Estimates for ideal, clean interfaces

Compound, Functional, Remark, Work of separation [J/m²]
hexagonal TiB2(0001) deposited on cubic LuRh2(110), ML-estimated r²SCAN+rVV10, -, 5.3
interface between Re(0001) and MgF2(110), ML-estimated r²SCAN+rVV10, this method failed a lab check: a work of adhesion's change between two substrates, 0.7
P63/mmc Zn(0001) on P-6m2 ZrTe(10-11), ML-estimated r²SCAN+rVV10, -, 1.8
interface between Fe(110) and B2O3(01−11), ML-estimated r²SCAN+rVV10, this method failed a lab check: a work of adhesion's change between two substrates, 0.8